Predictions of a model fitted to DFT for possibly hypothetical materials (not first-principles results).

Q: What does ML-r²SCAN+rVV10 with HSE06 band edges give for the point defect N_Te in ordered GeTe0.5Se0.5 in Pm (in the growth limit that most favours this defect) (remark: further charges may be stable)?
A: The ΔEf(q = 0) with the Fermi energy at the VBM is 1.8 eV.

Task: estimate the ML-r²SCAN with HSE06 band edges result for the point defect C_Sb in barium metaantimonate (BaSb2O6) in P-31m (in the growth limit that most favours this defect) (remark: further charges may be stable).
Answer: ΔEf(q = 0) with the Fermi energy at the VBM 3.5 eV

Q: What does ML-r²SCAN with HSE06 band edges give for the point defect Ge_Si in Ba2RuSi2O8 in P4bm (in the growth limit that most favours this defect) (remark: further charges may be stable)?
A: The ΔEf(q = 0) with the Fermi energy at the VBM is 0.4 eV.

Q: What does ML-r²SCAN with HSE06 band edges give for Sn on Bi's site in Bi6HfO8(PO4)2 in C2 (in the growth that favours it most) (remark: further charges may be stable)?
A: The ΔEf(q = 0) with the Fermi energy at the VBM is 2.0 eV.

Task: estimate the ML-r²SCAN with HSE06 band edges result for the point defect C_N in ordered Ga0.75Al0.25N in Cm (in the growth limit that most favours this defect) (remark: further charges may be stable).
Answer: ΔEf(q = 0) with the Fermi energy at the VBM 2.7 eV

Q: What does ML-r²SCAN with HSE06 band edges give for Au on As's site in InAl3As4 in P-43m (in the growth that favours it most) (remark: further charges may be stable)?
A: The ΔEf(q = 0) with the Fermi energy at the VBM is 2.2 eV.

Q: What does ML-r²SCAN with HSE06 band edges give for the point defect O_i in ordered Al1.5Ga0.5O3 in Ia-3 (in the growth limit that most favours this defect) (remark: further charges may be stable)?
A: The ΔEf(q = 0) with the Fermi energy at the VBM is 4.1 eV.

Q: What does ML-r²SCAN with HSE06 band edges give for Zr-site vanadium in ZnZrN2 in R-3m (in the growth limit that most favours this defect) (remark: further charges may be stable)?
A: The ΔEf(q = 0) with the Fermi energy at the VBM is 1.7 eV.